ML-r2SCAN shifted to the HSE06 gap predicts that MgY2O4 (Fd-3m) has a direct absorption onset at α = 10 μm⁻¹ of 6.30 eV.
ML-r2SCAN+U shifted to the HSE06 gap gives Pr2FeAlO6 (R-3) an ideal solar cell efficiency η (thickness L = 0.5 μm, direct absorption) of 0.2 %.
ML-r²SCAN predicts that Cd2ZnSe2S (Cmc21) has a cohesive energy of 2.74 eV/atom.
ML-r2SCAN+rVV10 predicts that Cs2BaTlSe4 (P2/m) has a hole DOS mass mdh of 2.70 mₑ.
ML-r²SCAN predicts that orthorhombic SbAsIrO₆ (Pbca) (300 K) has a κL,c of 4.0 W m-1 K-1.
ML-r2SCAN shifted to the HSE06 gap gives monoclinic Ca₂GeCeO₆ (C2/m) an ideal solar cell efficiency η (thickness L = 0.5 μm, direct absorption) of 0.1 %.
ML-r2SCAN+SOC gives C10H10Br2N2O8 (P21/c) a r²SCAN bandgap including SOC of 2.94 eV.
ML-r²SCAN predicts that monoclinic ZnPd₂W₃O₁₂ (P2/m) has a wavenumber of the most intense infrared band of 643 cm⁻¹.
ML-r2SCAN+rVV10 predicts that tetragonal MgZnNiPdS₄ (P4₂mc) has a volume magnetization μ0M of 0.002 T.
ML-r²SCAN gives Sc2Pt4GeSi (Amm2) an ε″(633 nm) of 20.1.
ML-r²SCAN predicts that tetragonal La₂PtKPa₂O₂ (P4̄m2) has a percentage of solar radiation absorbed by an opaque slab of 47.6 %.
ML-r2SCAN+rVV10 gives Sc2BiSe (P-6m2) a mean atomic volume of 23.9 Å^3/atom.